At the ML-r2SCAN+rVV10 level, HfC (110) with an Al₃Sc (111) overlayer (remark: this method failed a lab check) shows a work of interfacial separation per unit area of 3.90 J m⁻².

According to ML-HSE06, a (0001)-oriented surface of NaErS₂ (space group R3̄m, rhombohedral) (from the bulk band edges) (remark: 4f levels left out) has an IP of 3.67 eV.